pretty sure the ML-estimated Debye temperature θ_D of TaGePt is 260 K
pretty sure the ML-estimated Debye temperature θ_D of Ti₅Ge₃C is 460 K
pretty sure the ML-estimated Debye temperature θ_D of SmInSe₃ is 170 K
pretty sure the ML-estimated Debye temperature θ_D of Ag₃HBr₄ is 120 K
pretty sure the ML-estimated Debye temperature θ_D of Zn₂As is 340 K
pretty sure the ML-estimated Debye temperature θ_D of ZnBaSbH is 290 K
pretty sure the ML-estimated Debye temperature θ_D of VNbGdTiZr is 210 K
pretty sure the ML-estimated Debye temperature θ_D of Tl₃Zr is 170 K
pretty sure the ML-estimated Debye temperature θ_D of Zr₅Si₂.₇₇Ru₀.₂₃ is 540 K
pretty sure the ML-estimated Debye temperature θ_D of LiCoAs is 240 K
pretty sure the ML-estimated Debye temperature θ_D of Ga₀.₁₇₅₇Al₂.₇₅₂₈Ni₂.₀₄₉₅Fe₀.₀₂₂ is 530 K
pretty sure the ML-estimated Debye temperature θ_D of RbSnP (P4/nmm) is 240 K
pretty sure the ML-estimated Debye temperature θ_D of orthorhombic BiNiTe (Pbca) is 210 K
pretty sure the ML-estimated Debye temperature θ_D of TaPbO₀.₂S₁.₈ is 170 K